Surrogate-model predictions

When the Ta2N(10-10)/SrHg(110) interface is calculated with ML-predicted r2SCAN+rVV10, the work of separation (WoS) is 2.19 J/m2.
We ran ML-predicted r2SCAN+rVV10 on Pnma PbBr2(001) on P-3m1 La2O3(01-11) and found that its work of separation (WoS) is 0.51 J/m2.
We ran ML-predicted r2SCAN+rVV10 on the LaMg(110)/Nb(111) interface and found that its work of separation (WoS) is 2.57 J/m2.
We ran ML-predicted r2SCAN+rVV10 on the HoN(100)/CaSO4(010) interface and found that its work of separation (WoS) is 0.65 J/m2.
When the Rb2PtCl6(110)/HfGeTe4(010) interface is calculated with ML-predicted r2SCAN+rVV10, the work of separation (WoS) is 0.14 J/m2.
We ran ML-predicted r2SCAN+rVV10 on the PaAs2(001)/PbClF(001) interface (remark: this method failed a lab check: work of separation) and found that its work of separation (WoS) is 0.97 J/m2.
We ran ML-predicted r2SCAN+rVV10 on the Cr3C2(001)/NbAu2(11-20) interface and found that its work of separation (WoS) is 4.56 J/m2.
We ran ML-predicted r2SCAN+rVV10 on the CoSn2(101)/TbZn(111) interface and found that its work of separation (WoS) is 2.43 J/m2.